1. interface of InP with Al₀.₈₇₅Ga₀.₁₂₅Sb, strained to InP (001): ML-HSE06 with spin–orbit coupling (remark: this method failed a lab check) conduction band step from InP to Al₀.₈₇₅Ga₀.₁₂₅Sb 0.58 eV
2. interface of AlAs₀.₅Sb₀.₅ with GaAs₀.₅₆₂₅P₀.₄₃₇₅, strained to GaAs (001): ML-HSE06 with spin–orbit coupling (remark: this method failed a lab check) conduction band step from AlAs₀.₅Sb₀.₅ to GaAs₀.₅₆₂₅P₀.₄₃₇₅ 0.22 eV